According to ML-r²SCAN, the (105) surface plane of Cs$_{2}$MgF$_{4}$ [I4/mmm, #139] (from the bulk band edges) has an ionization energy of 7.05 eV.
According to ML-r²SCAN, the (11$\bar{1}$) surface plane of CoV$_{2}$Se$_{4}$ [C2/m, #12] (from the bulk band edges) has an ionization energy of 5.30 eV.
At the ML-HSE06 level, the (111) surface plane of K$_{2}$Se [Fm$\bar{3}$m, #225] (from the bulk band edges) shows an ionization energy of 3.83 eV.
At the ML-HSE06 level, the (10$\bar{1}$2) surface plane of SiAcPO$_{5}$ [P3$_{1}$21, #152] (from the bulk band edges) shows an ionization energy of 7.14 eV.
At the ML-r²SCAN+rVV10 level, the (210) surface of Ga2TeSe4 [I4/m] (from the bulk band edges) shows an ionization energy of 5.80 eV.
At the ML-HSE06 level, the (121) surface of SrCa4O5 [I4/m] (from the bulk band edges) shows an ionization energy of 4.90 eV.
According to ML-r²SCAN+rVV10, the (110) surface of Ge2OF2 [C2/m] (from the bulk band edges) has an ionization energy of 5.90 eV.
At the ML-r²SCAN+rVV10 level, the (21-1) surface of MgTiBe4S7 [P1] (from the bulk band edges) shows an ionization energy of 6.34 eV.
According to ML-r²SCAN+rVV10, the (10-10) surface of K6CoSe4 [P63mc] (from the bulk band edges) has an ionization energy of 2.50 eV.
According to ML-r²SCAN+rVV10, the (10$\bar{1}$1) surface plane of ordered YAgTeSe$_{0.5}$S$_{0.5}$ [R$\bar{3}$m, #166] (from the bulk band edges) has an ionization energy of 5.35 eV.
According to ML-r²SCAN, the (112) surface plane of Zn$_{3}$Sn$_{2}$GeAs$_{6}$ [I$\bar{4}$2d, #122] (from the bulk band edges) has an ionization energy of 5.00 eV.
At the ML-r²SCAN level, the (0001) surface plane of SrFeIO$_{6}$ [P312, #149] (from the bulk band edges) shows an ionization energy of 4.00 eV.
At the ML-HSE06 level, the (001) surface plane of PrO(OH) [P2$_{1}$/m, #11] (from the bulk band edges) (remark: 4f levels left out) shows an ionization energy of 5.48 eV.
At the ML-r²SCAN+rVV10 level, the (11-3) surface of Sr3Bi2Se6 [C2/m] (from the bulk band edges) shows an ionization energy of 4.87 eV.
According to ML-HSE06, the (10$\bar{1}$1) surface plane of Li$_{2}$SiTeO$_{6}$ [R3, #146] (from the bulk band edges) has an ionization energy of 8.53 eV.
According to ML-HSE06, the (11-1) surface of Ge3NF3 [P21/m] (from the bulk band edges) has an ionization energy of 5.66 eV.
According to ML-HSE06, the (011) surface plane of EuAl$_{2}$S$_{4}$ [Cccm, #66] (from the bulk band edges) has an ionization energy of 5.83 eV.
At the ML-r²SCAN level, the (11-20) surface of WSi2P4 [R3m] (from the bulk band edges) shows an ionization energy of 5.18 eV.
According to ML-r²SCAN, the (11$\bar{1}$) surface plane of TaO$_{2}$ [C2/c, #15] (from the bulk band edges) has an ionization energy of 4.33 eV.
According to ML-HSE06, the (001) surface plane of CO$_{2}$ [P4$_{1}$2$_{1}$2, #92] (from the bulk band edges) has an ionization energy of 10.16 eV.
According to ML-HSE06, the (112) surface plane of FePO$_{4}$-II (from the bulk band edges) has an ionization energy of 9.11 eV.
According to ML-r²SCAN+rVV10, the (100) surface of ZnIn2Te4 [I-4] (from the bulk band edges) has an ionization energy of 5.84 eV.
At the ML-r²SCAN level, the (10$\bar{1}$4) surface plane of BaBi$_{2}$Al$_{2}$O$_{7}$ [R32, #155] (from the bulk band edges) shows an ionization energy of 6.19 eV.
At the ML-r²SCAN level, the (111) surface plane of SrInSeF [Cmme, #67] (from the bulk band edges) shows an ionization energy of 3.68 eV.